Compound; Space group; Method; Estimated band gap Eg [eV]
Ti2Mo2C3; C2/m, #12; ML-DFT (PBEsol); 0.00
La8NiRh2C; P2/m, #10; ML-r2SCAN meta-GGA; 0.00
LiTl(IO3)4; Cmce, #64; ML-r2SCAN+rVV10; 2.79
In5HfN5; C2/m, #12; ML-r2SCAN meta-GGA; 0.00